Formula & Space group & Method & Hole mass [m_e] \\
\hline
C15H10ClY3O5 & P-1 & ML-r²SCAN+rVV10 & 8.3 \\